The following values are all machine-learning estimates of the named functional's results, rather than calculations or measurements. Some random noise has been added.

With the surrogate r2SCAN functional, the best-site segregation energy for interstitial Ti at an interface site in the PtGe2/Si(110) stack (remark: an idealized interface) works out to -2.5 eV.
If surrogate r2SCAN is used for an extra Ti atom between lattice sites at the interface of NbAu2 (relaxed from COD 1510446) on Si(111) (remark: an idealized interface), the resulting solute segregation energy (energy with the dopant at its preferred interface site less that with it in the semiconductor) is -0.9 eV.
The short answer is that the surrogate HSE06 interstitial trapping energy for the complex formed when the Na_i defect joins the GaV complex in silicon (remark: all defects neutral) is 2.5 eV.
The table lists the surrogate HSE06 pairing energy (isolated neutral defects minus neutral pair, positive if bound) for cuprite Cu2O in which a vacancy left by a missing O atom has captured the Zn interstitial as about 1.75 eV.
